Estimates for ideal, clean interfaces

## film of P6/mmm YSi2(11-20) on Im-3m Li(110)
ML-estimated r2SCAN+rVV10 results
work of separation: 1.51 J/m^2

## film of P6_3/mmc V2AlC(0001) on Cmcm ZrSi2(001)
ML-estimated r2SCAN+rVV10 results
work of separation: 4.27 J/m^2